Crystal & Symmetry & Theory & Reflectance at a wavelength of 633 nm [%] \\
\hline
Ta2NiS6 & P6/mmm & ML-r2SCAN+rVV10 & 34.8 \\
AuGaAg6 & R-3, No. 148 & ML-r²SCAN & 84.1 \\